Estimates, from a fitted model

# ML-estimated band gap [eV]
Eu(GaO2)3: 3.4
NiCN: 1.6
WSe₁.₇Te₀.₃: 1.5
Pr₃Cr(BrO₂)₃: 2.0
La2Ta3N7: 1.4
Ba0.18Sr2.82N0.92O0.06Sb: 1.2
Fe2Mn2O7: 1.3
Fe0.1Al1.9O3: 4.7
P4/nbm K3Si3AgSe8: 2.5
Al₁.₉₆Ni₀.₀₄S₃: 3.2
Ca₂YTaO₆: 4.7
NaBi₃N₂O₁₀: 3.0
P6₃/mmc Ba₃HfRu₂O₉: 0.69
Si₀.₅₁TeSn₀.₄₉: 0.68
Cs1.2Rb0.8RuCl6: 1.6
Zn₂SiTe₄: 1.7